| Crystal | Functional | Remark | Result |
|---|---|---|---|
| interface between RuAl(110) and antifluorite-structured Li<sub>2</sub>O(110) | ML-r2SCAN+rVV10 with HSE06 band edges | - | Schottky barrier Φ<sub>n</sub> 3.41 eV |
| melt-quenched amorphous Bi<sub>0.52</sub>Ti<sub>0.34</sub>Hf<sub>0.14</sub>O<sub>x</sub> | ML-r2SCAN with HSE06's shift | a learned potential made the glass; this method failed a lab check | predicted Tauc gap energy E<sub>T</sub> 3.62 eV |